Estimated by a model fitted to DFT

formula  method  remark  interfacial work of separation [J/m2]
LuRh₂(110) (Fd3̄m) on a ZrSi(001) (Cmcm) substrate  ML-r2SCAN+rVV10  -  4.35
Pt(111) (Fm3̄m) on a Ti₃AlC(111) (Pm3̄m) substrate  ML-r2SCAN+rVV10  -  6.02
interface between Co(0001) and VN(001)  ML-r2SCAN+rVV10  this method has passed no lab check, and failed one on pairs that react  2.88
MoO₂(101̄) (P2₁/c) on a Bi₂MgO₆(101) (P4₂/mnm) substrate  ML-r2SCAN+rVV10  this method failed a lab check: work of separation  2.77